Properties predicted by machine learning for real and hypothetical materials (not first-principles results):

With ML-r2SCAN+rVV10 with HSE06 band edges, we obtain for Fd-3m LaNi2(110) on Fd-3m Ge(110) (remark: this method failed a lab check) a φ_Bn of 0.7 eV.

With ML-r²SCAN, we obtain for a Nd3NbO7(001) slab (Cmcm) (from the bulk band edges) (remark: 4f levels left out) a valence band maximum below the vacuum level of 5.5 eV.

With ML-HSE06, we obtain for the (100) surface of C8H10K2Sb2Zn (C2/c) (from the bulk band edges) a valence band maximum below the vacuum level of 4.3 eV.

With ML-r2SCAN+rVV10 with HSE06 band edges, we obtain for the hexagonal Be(0001)/monoclinic Ba2Bi2O5(100) interface (remark: this method failed a lab check) a φ_Bn of 0.7 eV.

Calculations on Mg0.5Hg0.5S/ZnSe on InP(001) with ML-HSE06 with spin–orbit coupling (remark: this method failed a lab check) yield a valence band offset (Mg0.5Hg0.5S relative to ZnSe) of -0.6 eV.

Calculations on PtSi on 6H-SiC(000-1) with ML-r2SCAN with HSE06 band edges (remark: this method failed a lab check) yield a φ_Bn of 1.2 eV.

Calculations on a BeZn2Se3(100) slab (Imm2) with ML-r2SCAN+rVV10 yield a valence band maximum below the vacuum level of 6.1 eV.

Calculations on a PdPTe(001) slab (Pbca) with ML-r²SCAN yield a surface energy of 0.2 J/m^2.

Calculations on amorphous Ti57Li33Zr10 oxide with ML-r2SCAN+rVV10 (remark: a learned potential made the glass) yield a density ρ of 3.8 g/cc.

Calculations on a neutral Cu vacancy in Rb4Ti2Cu3AgTe8 (P42/mcm) (Cu-rich) with ML-r²SCAN yield an energy of formation of 0.7 eV.

Calculations on CuGe4Te5 (Immm) with ML-HSE06 yield an estimated band-gap energy of 0.0 eV.

Calculations on the hexagonal Ta2AlC(0001)/rhombohedral Ca2Pt3O8(0001) interface with ML-r2SCAN+rVV10 with HSE06 band edges (remark: this method failed a lab check) yield a φ_Bn of 1.4 eV.

With ML-r²SCAN, we obtain for La5Mn4Tl6In3Pd3Pt (P-4m2) a plasma energy of 2.4 eV.

With ML-r2SCAN+rVV10, we obtain for hexagonal Hf2S(0001) with a tetragonal Ag4SiO4(110) overlayer (remark: this method failed a lab check) a work of separation of 4.5 J/m^2.

Calculations on Se on the Np site (Se(Np)) in KZnNpSe3 (Cmcm) (at the allowed chemical potentials that minimize its formation energy) with ML-r2SCAN with HSE06 band edges (remark: further charges may be stable) yield a formation energy ΔE_f with the Fermi level at the center of the bandgap of 1.6 eV.

With ML-r2SCAN with HSE06 band edges, we obtain for substitutional As on the Te site (As(Te)) in IrSbTe (P2_13) (at the allowed chemical potentials that minimize its formation energy) (remark: further charges may be stable) a formation energy ΔE_f with the Fermi level at the center of the bandgap of 0.5 eV.

With ML-HSE06, we obtain for a-Mg0.71Al0.19Si0.1Ox (remark: a learned potential made the glass) an estimated electronic band gap taking tail states into account of 4.7 eV.

With ML-r²SCAN, we obtain for La3Tl on top of a-HfO2 (remark: a learned potential made the glass; this method failed a lab check) an effective gate work function φ_m,eff of 3.3 eV.

With ML-r²SCAN, we obtain for a single titanium impurity atom in fcc indium an E_sol relative to the pure solute element of 0.3 eV.

With ML-r²SCAN, we obtain for the a-SiO2/a-HfO2 interface with P–Sn oxide interlayer (cation ratio 75:25) (remark: a learned potential made the glass; this method failed a lab check; the HfO2 is largely crystalline) a gate threshold voltage shift of -0.42 V.

Calculations on Pd2Ge on top of CdSe(000-1) with ML-r2SCAN with HSE06 band edges (remark: this method failed a lab check) yield a φ_Bn of 0.2 eV.

Calculations on HfTiCu4Sn2 (P4/mmm) with ML-r²SCAN yield an enthalpy of formation of -0.1 eV per atom.

Calculations on Be2MnF6 (C2/c) with ML-r2SCAN+U yield an electron effective mass of 0.6 m₀.

Calculations on a-SiBaOx (Si:Ba = 98:2) with ML-r2SCAN+rVV10 (remark: a learned potential made the glass) yield a modulus of elasticity of 67 GPa.